According to ML-r²SCAN with HSE06 band edges, La_P in orthorhombic MoFe2P12 [Pbcn] (remark: further charges may be stable) has a transition level above valence band (+1/0) of 0.41 eV.

According to ML-HSE, Y_Mg in cubic magnesium oxide (MgO) [Fm-3m] (remark: further charges may be stable) has a transition level above valence band (+1/0) of 6.51 eV.

At the ML-HSE level, S_Sb in trigonal SrBeSbH [P3m1] (remark: further charges may be stable) shows a transition level above valence band (+1/0) of 1.77 eV.

At the ML-DD-RSH-CAM level, C on N's site in PtN2 [Pa-3] (remark: further charges may be stable) shows a transition level above valence band (+1/0) of 0.03 eV.

According to ML-HSE, Ga_i in tetragonal cadmium thiogallate (CdGa2S4) [I-4] (remark: further charges may be stable) has a transition level above valence band (+1/0) of 3.19 eV.

At the ML-HSE level, Cu_Zn in triclinic ZnIn2TeSe3 [P1] (remark: further charges may be stable) shows a transition level above valence band (+1/0) of 0.01 eV.

According to ML-r²SCAN with HSE06 band edges, Ca_i in monoclinic Ca4V2O9 [P2_1] (remark: further charges may be stable) has a transition level above valence band (+1/0) of 3.46 eV.

According to ML-r²SCAN+rVV10 with HSE06 band edges, H_i in monoclinic CdSbP [C2] (remark: further charges may be stable) has a transition level above valence band (+1/0) of 0.69 eV.

At the ML-HSE level, Mg_Cu in tetragonal copper selenophosphate (Cu3PSe4) [I-42m] (remark: further charges may be stable) shows a transition level above valence band (+1/0) of 0.93 eV.

According to ML-DD-RSH-CAM, La_Ca in orthorhombic SrCaSi [Pnma] (remark: further charges may be stable) has a transition level above valence band (+1/0) of 0.81 eV.

According to ML-r²SCAN with HSE06 band edges, Pr_Na in orthorhombic RbNa2BO3 [Pmmn] (remark: further charges may be stable; 4f levels left out) has a transition level above valence band (+1/0) of 4.60 eV.

According to ML-DD-RSH-CAM, V_O in orthorhombic magnesium orthogermanate (Mg2GeO4) [Cmc2_1] (remark: further charges may be stable) has a transition level above valence band (+1/0) of 4.95 eV.

At the ML-HSE level, S_Ag in orthorhombic Rb2Ag2ZrS4 [C222] (remark: further charges may be stable) shows a transition level above valence band (+1/0) of 0.70 eV.

According to ML-DD-RSH-CAM, Cl_S in tetragonal Na2CuSbS4 [I-42m] (remark: further charges may be stable) has a transition level above valence band (+1/0) of 1.49 eV.

According to ML-DD-RSH-CAM, Mn on Ga's site in CuGaO2 [R-3m] (remark: further charges may be stable) has a transition level above valence band (+1/0) of 0.59 eV.

According to ML-DD-RSH-CAM, P_Li in tetragonal Li2SrP2 [I4/mmm] (remark: further charges may be stable) has a transition level above valence band (+1/0) of 0.47 eV.